# Machine-learning estimates (not simulated directly)

[ML-RPBE] ThCo2C2 (I4/mmm), (110) surface: Cl adsorption energy (RPBE) = -2.0 eV